crystal	theory	remark	electron barrier [eV]
amorphous ZrO2–ML WS2 interface	ML-r²SCAN with hybrid band edges	a learned potential made the glass; this method failed a lab check	1.41
amorphous Ge0.5Nb0.5O1.37N0.59–Si interface	ML-r²SCAN with hybrid band edges	a learned potential made the glass; this method failed a lab check	0.21
amorphous Ho0.5In0.5O0.91N0.39–GaN interface	ML-r²SCAN with hybrid band edges	a learned potential made the glass; this method failed a lab check; 4f levels left out	-0.71
amorphous Si0.9Al0.1O1.95–ML MoSe2 interface	ML-r²SCAN with hybrid band edges	a learned potential made the glass; this method failed a lab check	2.55
amorphous Sc0.8Nb0.2O1.7 on InGaAs2	ML-r²SCAN with hybrid band edges	a learned potential made the glass; this method failed a lab check	2.32
amorphous Si0.7Al0.3O1.85–Si interface	ML-r²SCAN with hybrid band edges	a learned potential made the glass; this method failed a lab check	2.65
amorphous V0.8Ta0.2O2.5–GaN interface	ML-r²SCAN with hybrid band edges	a learned potential made the glass; this method failed a lab check	0.66
amorphous Mg0.6Ti0.4O1.4–Si interface	ML-r²SCAN with hybrid band edges	a learned potential made the glass; this method failed a lab check	0.92